Properties predicted by machine learning (not first-principles results).

[ML-r2SCAN meta-GGA] ThCo5As2 (space group Pnnm): reflectance (633 nm) = 54.9 %
[ML-r2SCAN meta-GGA] monoclinic Ce4 S1 Se1 (space group C2/m, no. 12): reflectance (633 nm) = 57.6 %
[ML-r2SCAN meta-GGA] CaGe2 (space group P-3m1): reflectance (633 nm) = 45.7 %
[ML-r2SCAN meta-GGA] Ca3Sr3Rh2 (space group P-62m): reflectance (633 nm) = 53.7 %
[ML-r2SCAN meta-GGA] tetragonal As4 Ca2 Pt3 Te1 (space group P4̄m2, no. 115): reflectance (633 nm) = 51.3 %
[ML-r2SCAN meta-GGA] hexagonal Mg6 Ru1 Sn2 (space group P6̄2m, no. 189): reflectance (633 nm) = 59.3 %
[ML-r2SCAN meta-GGA] rhombohedral Be4 Ru1 Ti3 (space group R3̄m, no. 166): reflectance (633 nm) = 55.8 %
[ML-r2SCAN meta-GGA] cubic Co1 Sc7 (space group Im3̄m, no. 229): reflectance (633 nm) = 50.0 %
[ML-r2SCAN meta-GGA] orthorhombic Ag1 In1 Rh1 (space group Pmma, no. 51): reflectance (633 nm) = 54.7 %
[ML-r2SCAN+rVV10] orthorhombic Li1 S5 Se5 Zr1 (space group Cmcm, no. 63): reflectance (633 nm) = 35.7 %
[ML-r2SCAN meta-GGA] ErTi2Pt9 (space group P4/mmm): reflectance (633 nm) = 60.5 %
[ML-r2SCAN meta-GGA] tetragonal Fe2 Rh3 Sr2 Y3 Zn5 (space group I4/mmm, no. 139): reflectance (633 nm) = 56.9 %
[ML-r2SCAN meta-GGA] orthorhombic Pd12 Pt10 Sc1 Si2 Zr3 (space group Pnnm, no. 58): reflectance (633 nm) = 58.5 %
[ML-r2SCAN meta-GGA] YScIrPt (space group P-3m1): reflectance (633 nm) = 57.6 %
[ML-r2SCAN+rVV10] Li2BiSiTe4 (space group I-42m): reflectance (633 nm) = 31.4 %
[ML-r2SCAN meta-GGA] tetragonal Au1 In1 La6 (space group I4/mmm, no. 139): reflectance (633 nm) = 68.8 %
[ML-r2SCAN meta-GGA] tetragonal Au9 Sb2 Zn1 (space group P4/mbm, no. 127): reflectance (633 nm) = 71.7 %
[ML-r2SCAN meta-GGA] trigonal Fe4 Lu3 Ta1 (space group P3, no. 143): reflectance (633 nm) = 54.2 %
[ML-r2SCAN meta-GGA] tetragonal Mn2 Pt1 Rh9 (space group P4/mmm, no. 123): reflectance (633 nm) = 76.5 %
[ML-r2SCAN meta-GGA] tetragonal Au1 In1 Rh1 Sc1 (space group I4̄m2, no. 119): reflectance (633 nm) = 51.8 %
[ML-r2SCAN meta-GGA] Lu4Ge5Si2 (space group P2/m): reflectance (633 nm) = 59.8 %
[ML-r2SCAN meta-GGA] orthorhombic Mg2 Pd13 Sn9 Y1 (space group Cmcm, no. 63): reflectance (633 nm) = 61.6 %
[ML-r2SCAN meta-GGA] rhombohedral Ga3 Si2 Y2 (space group R3̄m, no. 166): reflectance (633 nm) = 61.3 %
[ML-r2SCAN meta-GGA] tetragonal As2 In1 Ni7 (space group I4/mmm, no. 139): reflectance (633 nm) = 61.6 %